# Approximate values from a learned model (not simulated directly)

## Se4Sn2V (#166)
ML-r²SCAN+rVV10 results
modulus of hydrostatic compression: 37 GPa

## AgNb2O6Ti2 (#123)
ML-r²SCAN+U results
modulus of hydrostatic compression: 187 GPa

## BiCEu2 (#115)
ML-r²SCAN+rVV10 results
modulus of hydrostatic compression: 40 GPa

## Cd2O8Ti3 (#15)
ML-r²SCAN+U results
modulus of hydrostatic compression: 140 GPa

## Sc2Se (#194)
ML-r2SCAN results
modulus of hydrostatic compression: 73 GPa

## Sc7GaS2N6 (P63/mmc)
ML-r2SCAN results
modulus of hydrostatic compression: 164 GPa

## Ca4MgNi5Pt6 (I4/mmm)
ML-r2SCAN results
modulus of hydrostatic compression: 119 GPa

## Co2Ge2SnZn (#12)
ML-r2SCAN results
modulus of hydrostatic compression: 106 GPa